1. H<sub>11</sub>I<sub>8</sub>K<sub>3</sub>PdSr<sub>3</sub> (space group P-1, #2), (20-3)-oriented surface: ML-r²SCAN+rVV10 ionization energy 5.8 eV
2. CaInSe<sub>4</sub>Tb (space group P2/m, #10), (110)-oriented surface: ML-r²SCAN+rVV10 (remark: 4f levels left out) ionization energy 5.8 eV
3. MgPb<sub>4</sub>S<sub>4</sub>Se (space group P3m1, #156), (10-11)-oriented surface: ML-r²SCAN+rVV10 ionization energy 4.9 eV
4. Mg<sub>2</sub>O<sub>7</sub>Rb<sub>2</sub>Sn<sub>2</sub> (space group P-31m, #162), (10-10)-oriented surface: ML-DFT-r2SCAN ionization energy 4.3 eV
5. Fr2Fe2Te4S (space group C2), (100) surface: ML-r²SCAN+rVV10 ionization energy 4.1 eV
6. Ag<sub>2</sub>NbO<sub>6</sub>Ta (space group Pmna, #53), (001)-oriented surface: ML-DFT-r2SCAN ionization energy 6.0 eV
7. CaCl<sub>7</sub>GaRa (space group P2<sub>1</sub>/c, #14), (10-2)-oriented surface: ML-DFT-r2SCAN ionization energy 7.7 eV
8. Y3AgSnS7 (space group P63), (11-20) surface: ML-DFT-r2SCAN ionization energy 5.2 eV
9. Be<sub>3</sub>HgTe<sub>4</sub> (space group R3m, #160), (11-20)-oriented surface: ML-r²SCAN+rVV10 ionization energy 5.3 eV
10. N<sub>5</sub>NbWZr (space group P-1, #2), (01-1)-oriented surface: ML-DFT-r2SCAN ionization energy 6.0 eV
11. Nd2Hf2O7 (space group Fd-3m), (110) surface: ML-DFT-r2SCAN (remark: 4f levels left out) ionization energy 5.4 eV
12. IrLu<sub>2</sub>Na<sub>3</sub>S<sub>6</sub> (space group C2/m, #12), (131)-oriented surface: ML-DFT-r2SCAN ionization energy 4.5 eV